Estimates for ideal, clean interfaces

## RuO2(110) deposited on ThCl4(001)
ML-r²SCAN+rVV10 results
remark: this method failed a lab check: work of separation
work of separation: 1.05 J m-2